Machine-learning estimates for known or invented materials.

compound	method	grain-boundary segregation free energy ΔG_seg [eV]
Sn-doped Ti at 850 K	ML-r2SCAN	-0.23